Machine-learning estimates, not calculations

When a cubic HfN(100)/rock-salt LaBi(100) junction is calculated with ML-predicted r²SCAN+rVV10, the work of separation is 1.29 J/m². We ran ML-predicted r²SCAN+rVV10 on a tetragonal LuPO4(110)/tetragonal Rb2HgO2(001) junction and found that its work of separation is 0.28 J/m². We ran ML-predicted r²SCAN+rVV10 on P6/mmm TaB2(10-12) on I41/amd GdVO4(100) (remark: this method failed a lab check: work of separation) and found that its work of separation is 1.78 J/m². We ran ML-predicted r²SCAN+rVV10 on a tetragonal TiSb2(101)/hexagonal Ta3AlC2(0001) junction and found that its work of separation is 3.37 J/m². We ran ML-predicted r²SCAN+rVV10 on a fcc Pt(100)/AlB2-type ThNi2(10-10) junction and found that its work of separation is 5.59 J/m². We ran ML-predicted r²SCAN+rVV10 on a tetragonal CuAl2(101)/hexagonal Ti(0001) junction and found that its work of separation is 3.6 J/m². We ran ML-predicted r²SCAN+rVV10 on P213 CoSi(100) on R-3m SnSb2Te4(0001) (remark: this method failed a lab check: work of separation) and found that its work of separation is 0.89 J/m². When a cubic ScSb(100)/layered antiperovskite Na4OI2(001) junction is calculated with ML-predicted r²SCAN+rVV10 (remark: this method failed a lab check: work of separation), the work of separation is 0.25 J/m².